Ca2Ir2GaAl3 in Cm, #8; ML-DFT (r2SCAN); ωp: 4.42 eV
CaLa8Ir4 in I4/m, #87; ML-DFT (r2SCAN); ωp: 2.09 eV
Ce2CoSi3 in P6/mmm; ML-DFT (r2SCAN); ωp: 1.61 eV
Ba3ScZr2O9 in P-3m1, #164; ML-DFT (r2SCAN); ωp: 1.39 eV
Ru12Cu6In in Im-3, #204; ML-DFT (r2SCAN); ωp: 3.37 eV
Ba2BiSb2 in P4/mbm, #127; ML-r²SCAN+rVV10; ωp: 2.81 eV
Si3PtSn in P-1, #2; ML-DFT (r2SCAN); ωp: 3.47 eV
Yb4Ni10Ga21 in C2/m, #12; ML-DFT (r2SCAN); ωp: 3.12 eV
Sr3SiO in Pm-3m; ML-DFT (r2SCAN); ωp: 0.35 eV
SiZrS in P4/nmm; ML-DFT (r2SCAN); ωp: 2.74 eV
YLa2MgFe in P4/mmm, #123; ML-DFT (r2SCAN); ωp: 3.17 eV
MgNb5V15In3Cu24 in P2_1/m, #11; ML-DFT (r2SCAN); ωp: 2.05 eV
La2NiZn3Sn4 in P-4m2, #115; ML-DFT (r2SCAN); ωp: 3.60 eV
SrNiSi2 in R-3m, #166; ML-DFT (r2SCAN); ωp: 4.59 eV
Ca2InSn in Pbcm, #57; ML-DFT (r2SCAN); ωp: 2.58 eV
TiNbSi2As2 in P4mm; ML-DFT (r2SCAN); ωp: 3.39 eV
CoRuAlSi in P4/nmm, #129; ML-DFT (r2SCAN); ωp: 4.26 eV
NbMoPt6 in Pmm2, #25; ML-DFT (r2SCAN); ωp: 3.57 eV
Y6Ru5 in Immm, #71; ML-DFT (r2SCAN); ωp: 4.21 eV
NbPdS3 in P2_1/m, #11; ML-DFT (r2SCAN); ωp: 2.28 eV
PdLa3 in Cmcm, #63; ML-r²SCAN+rVV10; ωp: 2.58 eV
VRu in Pmma; ML-DFT (r2SCAN); ωp: 4.04 eV
Sc6Ge2SbTe3 in C2/m; ML-DFT (r2SCAN); ωp: 2.84 eV
Ca2YNi4In3 in P-4m2; ML-DFT (r2SCAN); ωp: 3.52 eV